{"formula": "a-Sr0.9Y0.1O1.05/GaN", "xc": "ML-r2SCAN with hybrid band edges", "remark": "a learned potential made the glass; this method failed a lab check", "conduction band offset (CBO, barrier for electrons) [eV]": 1.04}
{"formula": "CuInZrS3", "sg": "Pnma", "xc": "ML-HSE06", "predicted band-gap energy [eV]": 1.09}
{"formula": "W2SeS3", "sg": "C2/m", "xc": "ML-r2SCAN and r2SCAN+rVV10", "static relative permittivity": 11.1}
{"formula": "NaAlTe", "sg": "Pnma", "xc": "ML-r²SCAN", "E_f [eV/atom]": -0.58}
{"formula": "chalcopyrite-ordered InGaAs2", "case": "V_As center, in the growth that favours it most", "xc": "ML-r2SCAN with HSE06 band edges", "remark": "further charges may be stable", "formation energy with the Fermi level at midgap [eV]": 1.95}
{"formula": "Co alloyed with V (T = 500 K)", "xc": "ML-r²SCAN", "grain-boundary segregation free energy ΔG_seg [eV]": -0.19}
{"formula": "Mg4Bi6O13", "sg": "Amm2", "case": "(120) surface, from the bulk band edges", "xc": "ML-r²SCAN", "ionization potential (IP) [eV]": 5.61}
{"formula": "ZnSi9", "sg": "I-4", "xc": "ML-r²SCAN", "G [GPa]": 63}
{"formula": "Fm-3m TaN(100) on Fm-3m SnF3(100)", "xc": "ML-r2SCAN+rVV10 with HSE06 band edges", "remark": "this method failed a lab check", "Schottky barrier to the conduction band [eV]": 0.76}
{"formula": "Zr2Al3", "sg": "I-42m", "xc": "ML-PBEsol", "K0 [GPa]": 112}
{"formula": "cubic Yb(111)/rhombohedral Bi2Se3(0001) interface", "xc": "ML-r2SCAN+rVV10 with HSE06 band edges", "remark": "this method failed a lab check", "Schottky barrier to the conduction band [eV]": -0.67}
{"formula": "Ba2SrPb2Sn4", "sg": "P-3m1", "case": "(0001) face", "xc": "ML-RPBE", "DFT-RPBE OH adsorption energy [eV]": -1.08}
{"formula": "a-Co–B–C (86 at.% Co, 10 at.% B and 4 at.% C)", "xc": "ML-r²SCAN", "remark": "a learned potential made the glass", "energy of formation from the elements [eV/atom]": 0.12}
{"formula": "tetragonal WSi2(001)/rhombohedral Sr3P2O8(0001) interface", "xc": "ML-r2SCAN+rVV10 with HSE06 band edges", "remark": "this method failed a lab check", "Schottky barrier to the conduction band [eV]": 4.61}
{"formula": "hexagonal Pd2Si(10-10)/cubic Hg3S2Cl2(100) interface", "xc": "ML-r2SCAN+rVV10 with HSE06 band edges", "remark": "this method failed a lab check", "Schottky barrier to the conduction band [eV]": 0.72}
{"formula": "Ga(010) on YF3(111) (β-YF3 structure)", "xc": "ML-r2SCAN+rVV10", "remark": "this method failed a lab check", "interfacial cleavage energy [J/m^2]": 0.42}
{"formula": "Ba on InAlP2(001)", "xc": "ML-r²SCAN", "interfacial energy γ [J/m^2]": -1.87}
{"formula": "non-crystalline Zr0.45Y0.31Al0.24Ox", "xc": "ML-r2SCAN with HSE06's shift", "remark": "a learned potential made the glass; this method failed a lab check", "predicted optical band gap (Tauc) [eV]": 5.34}
{"formula": "hexagonal YSi2(10-10)/rhombohedral ScAlCO(01-12) interface", "xc": "ML-r2SCAN+rVV10 with HSE06 band edges", "remark": "this method failed a lab check", "Schottky barrier to the conduction band [eV]": 0.57}
{"formula": "LaZn3As3", "sg": "R-3", "xc": "ML-G0W0 with spin-orbit coupling", "predicted band-gap energy [eV]": 1.06}
{"formula": "amorphous Hf85S15 oxide", "xc": "ML-r2SCAN+rVV10", "remark": "a learned potential made the glass", "energy of formation from the elements [eV/atom]": -3.48}
{"formula": "Ba2UO2(PO4)2", "sg": "C2/m", "xc": "ML-r²SCAN", "K0 [GPa]": 59}
{"formula": "Ni4MnTe8", "sg": "P-3m1", "xc": "ML-r²SCAN", "K0 [GPa]": 45.6}
{"formula": "a-TbO1.09N0.27/monolayer WSe2", "xc": "ML-r2SCAN with hybrid band edges", "remark": "a learned potential made the glass; this method failed a lab check; 4f levels left out", "conduction band offset (CBO, barrier for electrons) [eV]": 2.29}
{"formula": "SnGe", "sg": "F-43m", "case": "Ge–Sn antisite pair, charge: 0", "xc": "ML-r²SCAN", "formation energy of a pair of neighbouring anti-site defects [eV]": 0.05}
{"formula": "Pb2Cu4HgPtS8", "sg": "P-42m", "xc": "ML-r²SCAN", "predicted band-gap energy [eV]": 0.00}
{"formula": "amorphous Na96Si4 oxide", "xc": "ML-r2SCAN+rVV10", "remark": "a learned potential made the glass", "Young modulus [GPa]": 36.6}
{"formula": "AgB(SO4)2", "sg": "C2/m", "xc": "ML-r2SCAN+rVV10", "predicted band-gap energy [eV]": 4.24}
{"formula": "GdVO4", "sg": "I41/amd", "case": "(101) surface, from the bulk band edges", "xc": "ML-HSE06", "ionization potential (IP) [eV]": 6.63}
{"formula": "NaInSi2SeO8", "sg": "Cmc2_1", "case": "(001) face", "xc": "ML-r²SCAN", "ionization potential (IP) [eV]": 6.27}
{"formula": "W3C4", "sg": "P-4m2", "case": "(112) face", "xc": "ML-r²SCAN", "work function [eV]": 4.58}
{"formula": "LiTaO3(10−10) with a Sb(0001) overlayer", "xc": "ML-r2SCAN+rVV10 with HSE06 band edges", "Schottky barrier to the conduction band [eV]": 1.78}